Rough figures, taken from calculations and perturbed at random.

Approximate DFT-HSE06 bulk-to-interface segregation energy ΔE_seg (Si₀.₅Ge₀.₅ bulk reference) for Be in place of Ge or Si at the interface of Si0.5Ge0.5 on Ge(001) (1.55×10¹⁴ per cm²) (remark: the alloy is an ordered stand-in): about -0.5 eV.
According to approximate DFT-r2SCAN, the bulk-to-interface segregation energy ΔE_seg (In₀.₅Al₀.₅P bulk reference) for the hydrogen interstitial at the interface between In₀.₅Al₀.₅P and the In₀.₅Ga₀.₅P(001) substrate (1.55×10¹⁴ per cm²) equals about -0.07 eV.
We consider Mg in place of Al or Ga at the interface of AlAs on GaAs(001) (1.56×10¹⁴ per cm²), for which the approximate DFT-r2SCAN bulk-to-interface segregation energy ΔE_seg (AlAs bulk reference) is about -0.1 eV.
The approximate DFT-r2SCAN bulk-to-interface segregation energy ΔE_seg (GaAs bulk reference) for Ge_Ga or Ge_In at the In₀.₂₅Ga₀.₇₅As/GaAs(001) interface (0.78×10¹⁴ per cm²) is about 0.0 eV.
Q: What is the approximate DFT-r2SCAN bulk-to-interface segregation energy ΔE_seg (GaAs bulk reference) for Ge_Al or Ge_Ga at the AlAs/GaAs(001) interface (0.78×10¹⁴ per cm²)? A: 0.04 eV.
